Rough figures, taken from calculations and perturbed at random

C on Si's site next to interstitial C in 4H-SiC (P63mc) was studied in approximate HSE06, where its fixed-charge binding energy for C_Si(0) + C_i(-1) → C_Si–C_i(-1) equals 3.44 eV.
Within approximate HSE06, the nearest-neighbour configuration of a single H interstitial and an extra H atom between lattice sites in wurtzite AlN is found to have a binding energy for E_F pinned at the conduction band's bottom of -0.48 eV.